Approximate values: calculated results with some random noise added.

In this work, the change in electron Schottky barrier height for Se_Si at the a-Co0.50Si0.50/Si contact (plane 2, site 1, 4 Si neighbours, sample 2) at the approximate HSE06+SOC (Ansatz) level is -0.84 eV.
At the approximate r2SCAN (Ansatz, unrelaxed) level, the change in electron Schottky barrier height for Ga for Si in plane 4 (site 1, with 4 Si as neighbours) at a contact of amorphous Co0.50Si0.50 on Si, sample 2 is about 0.49 eV.
[approximate r2SCAN (VASP, relaxed)] The change in electron Schottky barrier height for P_Si at the a-Ti0.50Si0.50/Si contact (plane 4, site 4, 4 Si neighbours, sample 14) is about -0.38 eV.
At the approximate r2SCAN (VASP, relaxed) level, the change in electron Schottky barrier height for phosphorus incorporated on the silicon site surrounded by 2 Ti, 2 Ge and 1 Si (plane 1, site 2) in sample 16 of Si0.5Ge0.5 contacted with amorphous Ti0.50(Si,Ge)0.50 is about -0.2 eV.
For phosphorus incorporated interstitially in an amorphous Ti0.62(Si,Ge)0.38 film contacting Si0.5Ge0.5 (site 1 of sample 4, with 4 titanium, 2 germanium and 1 silicon neighbors), the change in electron Schottky barrier height at the approximate HSE06+SOC level of theory is about 0.1 eV.
Question: For As_Si at the a-Ti0.50Si0.50/Si contact (plane 2, site 1, 4 Si neighbours, sample 14), what is the change in electron Schottky barrier height in approximate r2SCAN (VASP, relaxed)? Answer: -0.06 eV.
When S for Ge in the film (site 6, with 7 Ti and 2 Si as neighbours) at a contact of amorphous Ti0.62(Si,Ge)0.38 on Si0.5Ge0.5, sample 4 is treated with approximate HSE06 (VASP, unrelaxed, k points: 2, spin: True), the change in electron Schottky barrier height is about 0.0 eV.
If you need the change in electron Schottky barrier height for Se_Si at the a-Ni0.50Si0.50/Si contact (plane 1, site 1, 4 Si neighbours, sample 3), approximate r2SCAN (VASP, relaxed) gives -0.69 eV.
Note that the approximate HSE06+SOC change in electron Schottky barrier height for P for Ge in plane 3 (site 1, with 4 Ge as neighbours) at a contact of amorphous Ti0.50Ge0.50 on Ge, sample 2 is -0.4 eV.
Using approximate r2SCAN (VASP, relaxed), we find that the change in electron Schottky barrier height for substitutional B on Si site 5 (7 Ti and 1 Si neighbors) in the film of the amorphous Ti0.50Si0.50/Si contact (sample 9) is 0.20 eV.
Question: For C_Si at the a-Ti0.50Si0.50/Si contact (plane 4, site 2, 4 Si neighbours, sample 26), what is the change in electron Schottky barrier height in approximate HSE06+SOC? Answer: 0.06 eV.
In the approximate r2SCAN (VASP, relaxed) description of the Si0.5Ge0.5/amorphous Ti0.33(Si,Ge)0.67 interface (sample 2) with P in place of Si at site 1 of layer 1 (neighboring atoms: 2 Ge and 2 Si), the change in electron Schottky barrier height is about -0.34 eV.
Property: change in electron Schottky barrier height; system: Sb for Si in plane 3 (site 4, with 4 Si as neighbours) at a contact of amorphous Ti0.50Si0.50 on Si, sample 14; approximate r2SCAN (VASP, relaxed, spin orbit: False) value: about -0.10 eV.
Estimated change in electron Schottky barrier height for sample 9 of the contact of amorphous Ti0.50(Si,Ge)0.50 on Si0.5Ge0.5 with Ge replaced by Ga at plane 5, site 3 (3 Ge and 1 Si neighbours) (approximate HSE06+SOC): 1.16 eV.
With approximate HSE06+SOC, the change in electron Schottky barrier height for a-Ti0.50Si0.50/Si (wide contact sample 6, dopant: As_Si, plane 4, site 6, NN: 4 Si) is about -0.57 eV.
[approximate r2SCAN (VASP, relaxed, force limit: 0.01, spin orbit: False)] The change in electron Schottky barrier height for In_Si at the a-Ti0.50Si0.50/Si contact (plane 5, site 1, 4 Si neighbours, sample 10) is 0.85 eV.
